Neural-network predictions for known or invented materials (not calculations).

Zn3BeAl8O16 (P63mc, no. 186)
functional: ML-DFT-r2SCAN
predicted band gap: 5.20 eV

NaCa3Al2O8 (Pmm2, no. 25)
functional: ML-DFT-HSE06
predicted band gap: 2.06 eV

Fr3Be2B5H22 (P42/nmc, no. 137)
functional: ML-DFT-r2SCAN
static dielectric constant: 5.25

P63/mmc Dy(10-11) on Pnma SrH2(011), fit 2
functional: ML-r2SCAN+rVV10
remark: this method failed a lab check
work of separation: 1.31 J/m²